Ge/In0.5Al0.5As0.875P0.125 heterostructure grown on GaAs(001)
functional: ML-HSE06 + SOC
remark: this method failed a lab check
hole barrier from the first layer into the second: 0.7 eV

rhombohedral Nb2TaW in R-3m, #166
functional: ML-r²SCAN
formation energy: 0.0 eV/atom